Estimates for ideal, clean interfaces

Calculations on Pm-3n W(100) on P4/nmm BaHBr(001) with surrogate r²SCAN+rVV10 (remark: this method failed a lab check: work of separation) yield a work of separation of 0.7 J/m².
Calculations on Ca4Sb2O(001) (I4/mmm)/AuBr(001) (P4_2/ncm) with surrogate r²SCAN+rVV10 yield a work of separation of 0.33 J/m².
Calculations on In(101) (I4/mmm)/CaIr2P2(0001) (P3_221) with surrogate r²SCAN+rVV10 (remark: this method failed a lab check: work of separation) yield a work of separation of 1.66 J/m².
With surrogate r²SCAN+rVV10, we obtain for Ba3As2O8(0001) (R-3m)/Ba2MgWO6(111) (Fm-3m) a work of separation of 1.62 J/m².
With surrogate r²SCAN+rVV10, we obtain for PbTi3O7(100) (P2_1/m)/CuGaS2(110) (I-42d) a work of separation of 0.64 J/m².
Calculations on Ti3O(0001) (P-31c)/Ti6O(0001) (P-31c) with surrogate r²SCAN+rVV10 yield a work of separation of 4.69 J/m².
Calculations on I4/mmm In(110) on I41/a CaMoO4(101) with surrogate r²SCAN+rVV10 (remark: this method failed a lab check: work of separation) yield a work of separation of 0.5 J/m².
With surrogate r²SCAN+rVV10, we obtain for RuAl(100) (Pm-3m)/FeAl3Si2(110) (Pbcn) a work of separation of 5.47 J/m².
Calculations on HfN(100) (Fm-3m)/Y2Ge2O7(001) (P4_32_12) with surrogate r²SCAN+rVV10 (remark: this method failed a lab check: work of separation) yield a work of separation of 1.98 J/m².
Calculations on InSe(0001) (P-6m2)/BaI2(001) (Pnma) with surrogate r²SCAN+rVV10 yield a work of separation of 0.21 J/m².
With surrogate r²SCAN+rVV10, we obtain for Pnma GdAlO3(110) on Fm-3m ThO2(111) a work of separation of 1.02 J/m².
Calculations on NbPd3(112) (I4/mmm)/La4Ti3O12(0001) (R-3) with surrogate r²SCAN+rVV10 (remark: this method failed a lab check: work of separation) yield a work of separation of 1.7 J/m².
Calculations on Ta3N5(001) (Cmcm)/CuAlS2(110) (I-42d) with surrogate r²SCAN+rVV10 yield a work of separation of 1.63 J/m².
With surrogate r²SCAN+rVV10, we obtain for Pnma HfSi(210) on P-6m2 TaN(11-20) a work of separation of 3.27 J/m².
Calculations on AlB2(10-11) (P6/mmm)/TiW(100) (Fd-3m) [bcc (100)] with surrogate r²SCAN+rVV10 yield a work of separation of 3.92 J/m².
With surrogate r²SCAN+rVV10, we obtain for Ti3Se4(10-10) (P6_3/m)/Ta3Al2C(110) (P4_132) a work of separation of 2.21 J/m².